Surrogate-model predictions

When Na on Sn's site next to Sr on Sn's site in rutile SnO2 (space group P42/mnm) is calculated with ML-hybrid DFT (HSE06), the complex binding energy (> 0 is attractive) for Na_Sn^0 + Sr_Sn^0 ⇌ (Na_Sn-Sr_Sn)^0 is 2.29 eV.
When the nitrogen interstitial adjacent to the vanadium interstitial in elemental silicon is calculated with surrogate hybrid DFT (HSE06), the complex binding energy (> 0 is attractive) for neutral defects is 2.41 eV.
When C on Al's site next to Ga on Al's site in wurtzite AlN (space group P63mc) is calculated with ML-estimated hybrid DFT (HSE06), the complex binding energy (> 0 is attractive) for C_Al^-3 + Ga_Al^0 ⇌ (C_Al-Ga_Al)^-3 is 0.24 eV.
When Pd migration by the interstitial mechanism in WS2 (space group P63/mmc) (bulk 2H, charge +1) is calculated with surrogate DFT (r2SCAN), the migration barrier is 0.76 eV.
When silicon substituting for indium adjacent to tantalum substituting for indium in indium monophosphide is calculated with surrogate hybrid DFT (HSE06), the complex binding energy (> 0 is attractive) for Si_In^+1 + Ta_In^+1 ⇌ (Si_In-Ta_In)^+2 is -0.24 eV.
When boron substituting for silicon adjacent to an oxygen interstitial in α-quartz silicon(IV) oxide (space group No. 154) is calculated with ML-predicted hybrid DFT (HSE06), the complex binding energy (> 0 is attractive) for B_Si^0 + O_i^0 ⇌ (B_Si-O_i)^0 is 1.99 eV.
We ran surrogate hybrid DFT (HSE06) on vacancy-mediated lutetium diffusion on the carbon sublattice in cubic carbon (space group No. 227) (diamond-cubic, 1+ charge state) and found that its migration barrier is 10.16 eV.
We ran ML-hybrid DFT (HSE06) on tin substituting for zirconium adjacent to the copper interstitial in monoclinic zirconium(IV) oxide (remark: shallow levels aren't counted) and found that its (-1/+1) transition level above the valence band is 3.88 eV.